## Nd10S19 [P42/n], substitutional nitrogen impurity at the sulfur site, in the growth that favours it most
ML-r2SCAN with HSE06 band edges results
remark: further charges may be stable
defect formation energy at mid-gap: 3.01 eV

## Ga0.125In0.875As/GaP0.3125As0.6875 heterostructure, strained to InP (001)
ML-HSE06 + spin-orbit coupling results
remark: this method failed a lab check
conduction band offset E_c(GaAs0.6875P0.3125) − E_c(In0.875Ga0.125As): 0.51 eV

## CaLaCu3Si5 [P-62m]
ML-r2SCAN results
ρ(300 K): 27.6 uOhm cm

## ThRhSb [F-43m]
ML-HSE06 results
high-frequency dielectric constant ε_∞: 16.6